Estimates for ideal, clean interfaces

Within surrogate r²SCAN+rVV10, a Zr$_3$O (11$\bar{2}$3)/WC (11$\bar{2}$0) junction is found to have a work of separation of 4.63 J m-2.
Within surrogate r²SCAN+rVV10, Pmmn RuB2(001) on Fm-3m RbBr(100) (remark: this method failed a lab check: work of separation) is found to have a work of separation of 0.75 J m-2.